According to ML-r2SCAN, the (001) surface of Ir6Mg23 (I4/mmm) has an adsorption energy of F by r2SCAN of -2.41 eV.

According to an ML model of the study of adsorption in HSE06 (starting from r2SCAN's structures), the (100) surface of SrCa3Au2 (C2/m) has an adsorption energy of O by HSE06 of -2.45 eV.

According to ML-RPBE, the (321) surface of Co3CuGe4 (Im-3m) has an adsorption energy of C by RPBE of 3.00 eV.

According to ML-RPBE, a (0001)-oriented Zr$_{3}$Ni$_{13}$Si$_{2}$ surface (No. 191) has an adsorption energy of N by RPBE of -0.34 eV.

According to ML-r2SCAN, the (100) surface of Ca2Si2Ge (P-421m) has an adsorption energy of O by r2SCAN of -2.04 eV.

At the ML-RPBE level, the (111) surface of Co7Ge (Fm-3m) shows an adsorption energy of C by RPBE of 1.89 eV.

At the ML-r2SCAN level, the (312) surface of Ag2AuTe2 (C2/m, No. 12) shows an adsorption energy of H by r2SCAN of 0.30 eV.

At the ML-r2SCAN level, a (105)-oriented Ac$_{2}$LaNi$_{6}$As$_{2}$P$_{4}$ surface (No. 139) shows an adsorption energy of O by r2SCAN of -1.27 eV.

According to ML-RPBE, a (001)-oriented Ir$_{4}$B$_{3}$ surface (No. 15) has an adsorption energy of H by RPBE of -0.38 eV.

According to ML-r2SCAN, the (30-1) surface of AgSnTe (C2/c) has an adsorption energy of OOH by r2SCAN of 3.74 eV.

At the ML model of the study of adsorption in HSE06 (starting from r2SCAN's structures) level, a (100)-oriented ZrNi$_{28}$In$_{8}$Ga$_{3}$N$_{8}$ surface (No. 6) shows an adsorption energy of S by HSE06 of -1.35 eV.

At the ML-RPBE level, a (10$\bar{1}$1)-oriented Ca$_{3}$S$_{2}$ surface (No. 155) shows an adsorption energy of Cl by RPBE of -2.99 eV.

At the ML model of the study of adsorption in HSE06 (starting from r2SCAN's structures) level, a (001)-oriented PrOsSi surface (No. 129) shows an adsorption energy of H by HSE06 of -0.27 eV.

According to ML-BEEF-vdW, on RPBE's structures, a (0001)-oriented Ba$_{5}$Al$_{5}$Pb surface (No. 187) has an adsorption energy of H by BEEF-vdW of -0.26 eV.

At the ML model of the study of adsorption in HSE06+D4 (starting from r2SCAN's structures) level, a (100)-oriented Pt$_{2}$Cr$_{3}$Zr surface (No. 4) shows an adsorption energy of F by HSE06+D4 of -1.96 eV.

According to ML-BEEF-vdW, on RPBE's structures, a (100)-oriented Y$_{2}$PdBe surface (No. 11) has an adsorption energy of O by BEEF-vdW of -3.00 eV.

At the ML model of the study of adsorption in HSE06+D4 (starting from r2SCAN's structures) level, a (10$\bar{1}$2)-oriented Zr$_{2}$CAs surface (No. 194) shows an adsorption energy of N by HSE06+D4 of -1.58 eV.

According to an ML model of the study of adsorption in HSE06+D4 (starting from r2SCAN's structures), a (102)-oriented ZnGaAl$_{14}$ surface (No. 38) has an adsorption energy of H by HSE06+D4 of -0.13 eV.

According to an ML model of the study of adsorption in HSE06+D4 (starting from r2SCAN's structures), a (10$\bar{1}$4)-oriented YTaC$_{2}$ surface (No. 166) has an adsorption energy of H by HSE06+D4 of -0.99 eV.

At the ML-RPBE level, the (10-1) surface of SeGe2O4 (P21) shows an adsorption energy of N by RPBE of 1.72 eV.

At the ML-RPBE level, a (010)-oriented Y$_{3}$In$_{3}$Pt$_{2}$ surface (No. 39) shows an adsorption energy of N by RPBE of -0.81 eV.

At the ML-RPBE level, a (110)-oriented Hf$_{2}$TiS$_{3}$ surface (No. 139) shows an adsorption energy of O by RPBE of -1.54 eV.

According to an ML model of the study of adsorption in HSE06+D4 (starting from r2SCAN+rVV10's structures), the (011) surface of YAl (Cmcm) has an adsorption energy of S by HSE06+D4 of -3.34 eV.

According to ML-BEEF-vdW, on RPBE's structures, a (102)-oriented CoAgGa$_{2}$ surface (No. 123) has an adsorption energy of H by BEEF-vdW of 0.09 eV.

At the ML-r2SCAN level, a (31$\bar{1}$)-oriented Ta$_{2}$Mo$_{2}$C$_{3}$ surface (No. 12) shows an adsorption energy of F by r2SCAN of -1.65 eV.

According to ML-RPBE, a (010)-oriented AgZnGaSe$_{3}$ surface (No. 8) has an adsorption energy of OH by RPBE of 0.88 eV.

According to ML-r2SCAN, the (001) surface of HfPd6Si (P4/mmm) has an adsorption energy of OH by r2SCAN of -0.70 eV.

According to an ML model of the study of adsorption in HSE06 (starting from r2SCAN's structures), a (114)-oriented actinium oxide surface (No. 98) has an adsorption energy of OH by HSE06 of 0.52 eV.

At the ML model of the study of adsorption in HSE06 (starting from r2SCAN's structures) level, a (11$\bar{1}$)-oriented Ni$_{6}$PtCu$_{2}$ surface (No. 12) shows an adsorption energy of OH by HSE06 of -0.21 eV.

According to ML-RPBE, a (0001)-oriented molybdenum disilicide surface (No. 180) has an adsorption energy of N by RPBE of -0.61 eV.

At the ML-RPBE level, the (100) surface of Eu2Pt3Sn5 (Cmc21) shows an adsorption energy of CO by RPBE of -0.73 eV.

At the ML-RPBE level, a (10$\bar{1}$)-oriented Ta$_{2}$V$_{3}$W$_{6}$ surface (No. 12) shows an adsorption energy of N by RPBE of -2.32 eV.